Surrogate-model predictions

With ML-HSE06, we obtain for one Mn atom in an interstitial position with a single Si atom replacing Hf as its nearest neighbour in m-HfO2 a binding energy (attraction positive) for Si_Hf(0) + Mn_i(+1) → Si_Hf–Mn_i(+1) of 1.54 eV.